Output of a DFT surrogate for known or invented materials

Ga0.53Sn0.3In0.17O1.65 glass was studied in ML-r2SCAN meta-GGA (remark: a learned potential made the glass), where its dielectric constant κ (static) equals 13.4. amorphous Fe55B20Co25 was studied in ML-r2SCAN meta-GGA (remark: a learned potential made the glass), where its mass per unit volume equals 7.65 g/cm³.